Estimated by a model fitted to DFT

| formula | functional | remark | work of separation [J/m²] |
|---|---|---|---|
| TiAl3-type NbGa3(001)/tetragonal Ba2ZnN2(001) interface | surrogate r2SCAN+rVV10 | this method failed a lab check: work of separation | 1.01 |
| hexagonal Nb2AlC(0001)/hexagonal WS2(0001) interface | surrogate r2SCAN+rVV10 | this method failed a lab check: work of separation | 2.1 |